Crystal & Symmetry & Theory & rms band velocity at the Fermi level [×10⁵ m/s] \\
\hline
PtNb3Ba4 & Pmm2, no. 25 & ML-DFT-r2SCAN & 2.69 \\
WNbCr & Fmm2, no. 42 & ML-DFT-r2SCAN & 5.80 \\